Machine-learning estimates, not calculations

Calculations on K on Hf's site next to N on O's site in polar orthorhombic HfO2 with ML-predicted HSE06 (remark: shallow levels aren't counted) yield a transition level below conduction band (-2/-4) of 3.02 eV.
With ML-predicted HSE06, we obtain for a Si_Zr substitution beside substitutional Ba on the Zr sublattice in monoclinic ZrO2 in P21/c (remark: shallow levels aren't counted) a CBM-referenced depth of ε(+1/0) of 4.61 eV.
Calculations on Fe on the Ti site next to Sc substituting for Ti in anatase TiO2 in I41/amd with ML-HSE06 (remark: shallow levels aren't counted) yield a transition level below conduction band (-2/-3) of 0.05 eV.
Calculations on the In vacancy next to the P_O substitutional defect in bixbyite In2O3 in Ia-3 with ML-HSE06 (remark: shallow levels aren't counted) yield a transition level below conduction band (+4/+2) of 0.88 eV.
With ML-predicted HSE06, we obtain for substitutional Sc on the La sublattice beside Nb at a La site in rhombohedral LaAlO3 in R-3c (remark: shallow levels aren't counted) a +1/0 transition level relative to the CBM (downward) of 1.38 eV.
With ML-predicted HSE06, we obtain for a single Co interstitial adjacent to the H_i defect in 3C-SiC (remark: shallow levels aren't counted) a transition level below conduction band (+1/0) of 0.99 eV.
Calculations on a complex of Li at a site normally held by Zr and an extra Cu atom between lattice sites at nearest-neighbour separation in Hf0.5Zr0.5O2 in hafnia's polar orthorhombic form, with Hf and Zr in alternate (001) planes with surrogate HSE06 (remark: shallow levels aren't counted) yield a ε(+1/0) measured down from the conduction band edge of 4.51 eV.
Calculations on barium on the aluminum site paired with iron substituting for aluminum in wurtzite AlN with ML-predicted HSE06 (remark: shallow levels aren't counted) yield a transition level below conduction band (+2/+1) of 5.38 eV.
With estimated HSE06, we obtain for substitutional Be on the C site and the Fe_i defect on neighbouring sites in diamond (C) (remark: shallow levels aren't counted) a charge transition level (+1/0) below the conduction band minimum of 3.91 eV.
With ML-predicted HSE06, we obtain for a single P atom replacing La directly beside P on the O sublattice in A-La2O3 (remark: shallow levels aren't counted) a transition level below conduction band (+3/+1) of 2.86 eV.
Calculations on Al at a Mg site next to Ti on the Mg site in rock-salt MgO with estimated HSE06 (remark: shallow levels aren't counted) yield an energy of the +2/+1 transition below the conduction band bottom of 2.03 eV.
Calculations on the N interstitial in the first coordination shell of a single Be atom replacing Ga in β-Ga2O3 with ML-predicted HSE06 (remark: shallow levels aren't counted) yield a +3/+2 level below the conduction band minimum of 3.82 eV.
With surrogate HSE06, we obtain for one Be atom in an interstitial position immediately neighbouring one Mg atom in place of a host Si atom in Si2N2O in Cmc21 (remark: shallow levels aren't counted) a charge transition level (0/-2) below the conduction band minimum of 1.26 eV.
With ML-predicted HSE06, we obtain for Ni on Ce's site next to interstitial K in fluorite CeO2 (remark: shallow levels aren't counted) a distance of the +1/0 level below the conduction band of 2.32 eV.
With estimated HSE06, we obtain for Zr on Ga's site next to a vacancy of Ga in zinc-blende GaAs (remark: shallow levels aren't counted) a E_C − ε(-1/-2) of 0.9 eV.